Surrogate-model predictions

1. P63/mmc Tm(10-10) on P4/nmm LaSF(001): surrogate r²SCAN+rVV10 (remark: this method failed a lab check: work of separation) separation work 1.77 J/m²
2. cubic BAs (100)/cubic MgSe₂ (100) junction: surrogate r²SCAN+rVV10 separation work 1.08 J/m²
3. hexagonal Tc (0001)/tetragonal Hf₃Te₂ (001) junction: surrogate r²SCAN+rVV10 separation work 1.41 J/m²
4. Pnma HfSi(001) on P42/mnm TaO2(100): surrogate r²SCAN+rVV10 separation work 1.68 J/m²